{"formula": "La2GeTe4", "sg": "#12", "xc": "ML-G0W0 with spin-orbit coupling", "estimated energy gap [eV]": 1.39}
{"formula": "(010)-oriented C26H36CoN2O14 surface", "sg": "#2", "case": "from the bulk band edges", "xc": "ML-r²SCAN+rVV10", "IP [eV]": 4.95}
{"formula": "(001)-oriented Mn2Ni9Ir surface", "sg": "#123", "xc": "ML-RPBE", "RPBE-calculated adsorption energy E_ads for OH [eV]": -0.17}
{"formula": "ZrO2 with a crystalline Cu metal gate", "xc": "ML-DFT-r2SCAN", "remark": "a learned potential made the glass; this method failed a lab check", "effective work function [eV]": 4.18}
{"formula": "Mn4Pd11", "sg": "#2", "xc": "ML-DFT-r2SCAN", "B0 [GPa]": 159}
{"formula": "Al2O3 with a Sb3Pt metal gate, interfacial oxygen 7 nm⁻²", "xc": "ML-DFT-r2SCAN", "remark": "a learned potential made the glass", "unrelaxed work of separation [J/m²]": 1.92}
{"formula": "rutile-structured SnO2(100) with a TiN(001) overlayer", "xc": "ML-r²SCAN+rVV10 with HSE06 band edges", "ΦBn [eV]": -0.66}
{"formula": "amorphous SiO2/HfO2 with a mixed-oxide dipole layer (75% V, 25% La)", "xc": "ML-DFT-r2SCAN", "remark": "a learned potential made the glass; this method failed a lab check; the HfO2 is largely crystalline", "threshold voltage shift [V]": -0.323}